Learned estimates of DFT results:

When CsNaHg2I6 [#148] is calculated with ML-r2SCAN+rVV10 shifted to the HSE06 gap, the efficiency of an ideal solar cell 0.5 μm thick by direct absorption is 4.3 %.
When Cs4NaCd2Sn2Au [#9] is calculated with ML-r2SCAN shifted to the HSE06 gap with spin–orbit coupling, the efficiency of an ideal solar cell 0.5 μm thick by direct absorption is 15.8 %.
When C14H12AuGa4O4 [#14] is calculated with ML-r2SCAN+rVV10 shifted to the HSE06 gap, the efficiency of an ideal solar cell 0.5 μm thick by direct absorption is 6.0 %.
When Ba6SiGeI2Br2 [P-4m2] is calculated with ML-r2SCAN+rVV10 shifted to the HSE06 gap, the efficiency of an ideal solar cell 0.5 μm thick by direct absorption is 16.4 %.
When Ca(HTaO3)2 [P-3m1] is calculated with ML-r2SCAN+rVV10 shifted to the HSE06 gap, the efficiency of an ideal solar cell 0.5 μm thick by direct absorption is 0.0 %.
When Au38H34Br2P2Pd [#2] is calculated with ML-r2SCAN+rVV10 shifted to the HSE06 gap, the efficiency of an ideal solar cell 0.5 μm thick by direct absorption is 19.0 %.
We ran ML-r2SCAN+rVV10 shifted to the HSE06 gap on Pt4Xe3O10F14 [P-1] and found that its efficiency of an ideal solar cell 0.5 μm thick by direct absorption is 4.2 %.
We ran ML-r2SCAN+U shifted to the HSE06 gap on K4YCu3O5 [#2] and found that its efficiency of an ideal solar cell 0.5 μm thick by direct absorption is 1.3 %.